Estimates, from a fitted model

Columns: ML-estimated band gap [eV]; ML-estimated formation enthalpy [eV/atom]; ML-estimated Young's modulus E [gigapascals]
KCl<sub>0.97</sub>Br<sub>0.03</sub> (Fm-3m), 8.22 -2.27 22.8
Nd2Te4Ti, 0.28 -1.39 67
Cs<sub>2</sub>AgBiBr<sub>2.81</sub>I<sub>3.19</sub> (Fm-3m), 2.03 -1.11 21.6
O7 S1 Te1 Zn2 (P2<sub>1</sub>), 4.63 -1.60 66
Ge1 N2 O1, 3.99 -0.39 85
BiAg0.92Na0.08OS, 1.48 -0.70 70
Eu2CO4, 2.48 -2.80 85
copper gallium indium selenide Cu<sub>0.78</sub>Ga<sub>0.7</sub>In<sub>0.3</sub>Se<sub>2</sub>, 1.42 -0.58 66
Al0.05In0.95P, 1.48 -0.36 86
beryllium cobalt telluride BeCo<sub>2</sub>Te<sub>3</sub>, 0.54 -0.28 80
potassium rubidium zinc oxide K<sub>1.7</sub>Rb<sub>0.3</sub>ZnO<sub>2</sub>, 3.55 -1.62 51
Ba0.12F2O9Pb1.88Ti4, 3.06 -2.91 139
intermetallic VSnIr, 0.85 -0.41 164
Te<sub>0.1</sub>O<sub>0.9</sub>, 3.09 -0.08 29.9
zinc magnesium gallium oxide Zn<sub>0.62</sub>Mg<sub>0.38</sub>Ga<sub>2</sub>O<sub>4</sub> (Fd-3m), 4.71 -2.31 227
Te<sub>0.88</sub>PbSe<sub>0.12</sub>, 0.25 -0.37 61
Ba1 Eu2 H8 Os1, 1.65 -0.63 66
barium tantalum gallium oxide Ba<sub>2</sub>TaGaO<sub>6</sub>, 4.32 -3.10 226
Ca1 Ge1 Li2 Se4, 2.49 -1.24 41.5
K<sub>2</sub>SnCl<sub>5.48</sub>I<sub>0.52</sub>, 3.03 -1.62 16.5
Li<sub>0.5</sub>Zn<sub>0.56</sub>Ge<sub>1.44</sub>Ga<sub>0.5</sub>N<sub>3</sub>, 3.36 -0.50 222
dysprosium sulfide DyS<sub>2</sub>, 1.98 -1.96 117
platinum sulfide Pt<sub>2</sub>S<sub>3</sub>, 0.89 -0.36 96
Na<sub>2</sub>O<sub>10.4</sub>S<sub>0.6</sub>Ta<sub>4</sub>, 3.29 -2.87 159
Cs<sub>3</sub>Bi<sub>0.04</sub>Sb<sub>1.96</sub>Cl<sub>9</sub> (P321), 2.89 -1.59 17.8
HoCr2BPb4O13, 2.19 -1.98 59
La3 Mn2 Na3 Sb2 Te11, 0.74 -0.99 41.9
kesterite ZnAg<sub>2</sub>GeSe<sub>4</sub>, 1.60 -0.40 46.8
Cu<sub>2</sub>C<sub>6</sub>H<sub>4</sub>IN<sub>5</sub>, 2.22 0.20 19.7
Cr1 O7 S1 Zn2 (P2<sub>1</sub>), 3.61 -1.85 82
Cs3 O13 P1 Te3, 3.26 -1.70 76
TlCuSe<sub>0.16</sub>S<sub>1.84</sub>, 1.14 -0.25 55